Neither calculated nor measured, every value below is a machine-learned model's estimate of what the named method would find. Some random noise has been added.

Our ML-estimated r2SCAN estimate of the dopant segregation energy (positive if the dopant prefers the semiconductor interior to every interface site) for one Mg atom in place of a host Ge atom where ZrSi2 meets Ge(110) (remark: an idealized interface) is -1.93 eV.
For reference, the ML-estimated HSE06 pair stabilization energy (energy saved by combining two neutral defects into a neutral complex) for a vacancy on the Ti sublattice directly beside Y substituting for Sr in tetragonal SrTiO3 is 3.78 eV.
The defect binding energy (pair and separate parts all uncharged, positive means bound) for one C atom in place of a host Ge atom with a single Se atom replacing Si as its nearest neighbour in SiGe (F-43m), according to ML-estimated HSE06, is 0.8 eV.
The ML-estimated HSE06 number for the pair binding energy (energy of the isolated neutral defects minus that of the neutral pair) of the first-neighbour pair formed by interstitial Mo and the C-on-O substitution in orthorhombic Si2N2O is about 5.72 eV.
ML-estimated HSE06 | silicon containing a single Co interstitial attached to a vacancy with two N on neighbouring lattice sites (remark: all defects neutral) | binding energy of the added interstitial | about 2.2 eV
When the amorphous Hf0.6Mg0.4O1.6/Si(001) interface with interstitial N (remark: an idealized interface; a learned potential made the glass) is treated with ML-estimated r2SCAN, the interface segregation energy (referenced to the dopant inside the semiconductor, negative if the best interface site attracts it) is about -1.3 eV.
The table lists the ML-estimated r2SCAN+rVV10 impurity-modified work of separation for the Sn(100)-on-ε-TaN-type TaN(11-20) interface carrying S impurities at 1.3e15 cm⁻² (remark: this method has passed no lab check, and failed one on pairs that react) as 0.5 J/m².
The predicted pair binding strength (energy by which the neutral pair lies below its separate neutral constituents) for a complex of Al at an interstitial site and interstitial Cu at nearest-neighbour separation in LaAlO3 (R-3c), using ML-estimated HSE06, is 0.11 eV.
